Machine-learned estimates follow: all values approximate what the named method would give, and none is a calculation or measurement. Some random noise has been added.

The relaxed work of separation (impurity left on the energetically preferred surface) that ML-r2SCAN+rVV10 assigns to an overlayer of Ir(111) on fluorite-type SrF₂(110) with Cl at 9.6 atoms per nm² at the buried interface (remark: this method failed a lab check: a work of adhesion's change between two substrates) is about 0.5 J/m².
In this work, the segregation energy (energy change on moving the dopant from inside the semiconductor to its most stable interface site) for Ta at an interstitial site at the interface of SiGe(110) with an overlayer of NbSi₂ (CrSi2 type) (remark: an idealized interface) at the ML-r²SCAN level is -3.50 eV.
Within ML-HSE06, the complex binding energy (energy released on pairing) for neutral pair from neutral constituents for the Ti interstitial neighboring the Ni interstitial in diamond-cubic Ge comes to 0.8 eV.
In the ML-r²SCAN description of one Ru atom in an interstitial position at the MnSi/SiGe(100) interface (remark: an idealized interface), the dopant segregation energy (positive if the dopant prefers the semiconductor interior to every interface site) is about -2.0 eV.
Note on an interface holding C at 8.8 atoms per nm² between Ni(111) and rutile-type IrO₂(110) (remark: not checked against measurements): separation energy per unit area (after relaxation, impurity kept on the side that minimizes the energy) with ML-r²SCAN is 2.42 J/m².
In the case of a Li–Mn defect pair (Li_W–Mn_i) in tungstenite (tungsten(IV) sulfide) (#194), the pair binding energy (positive if bound) for neutral pair from neutral constituents from ML-HSE06 is 4.2 eV.
Estimated relaxed work of separation (cost per unit area of detaching the film, with the impurity on the more favourable face) for a layer of Sn(100) on a substrate of V-terminated 211 MAX-type V₂AlC(0001) with S at a dose of 1.2e15 cm^-2 sandwiched between them (remark: this method has passed no lab check, and failed one on pairs that react) (ML-r2SCAN+rVV10): 0.41 J/m².
